A fitted model's guesses for real and hypothetical materials (not simulated directly):

monoclinic Al2Cu4La3(20-1) [C2/m, #12]; ML-DFT-r2SCAN; work function Φ 2.79 eV
glassy 21.2Ta2O5–40SiO2–38.8HfO2 (mol%); ML-r2SCAN+rVV10 (remark: a learned potential made the glass); Young's modulus 87 GPa
melt-quenched amorphous Fe86P10Cr4; ML-DFT-r2SCAN (remark: a learned potential made the glass; the modulus is about 15% above a fully relaxed glass's); Young's modulus 144 GPa
monoclinic Sn3HfO8 [P2/c, #13]; ML-DFT-r2SCAN; directionally averaged lattice thermal conductivity κ_l at 300 K for a monoisotopic composition (Peierls–Boltzmann equation, r2SCAN) 20.2 W m-1 K-1
Sc3In on Ge(110); ML-r2SCAN with HSE06 band edges (remark: this method failed a lab check); n-SBH 0.47 eV
Al2P2S6 [R-3]; ML-r2SCAN+rVV10; rigidity modulus 21.7 GPa
monoclinic Mg2CaSrO8 [P2_1, #4]; ML-r2SCAN and r2SCAN+rVV10; high-frequency relative permittivity 2.98
Ca in Ru at 550 K; ML-DFT-r2SCAN; free energy of solute segregation to grain boundaries -1.16 eV